AlGaAs₂ (112) (P4̄m2) [zincblende (110)] on ZnGa₂O₄ (100) (Fd3̄m) | ML-r2SCAN+rVV10 (remark: this method failed a lab check) | ideal work of separation 2.00 J/m²
InGa(211) slab (space group P4/mmm, No. 123) | ML-DFT-PBEsol | surface formation energy 0.47 J/m²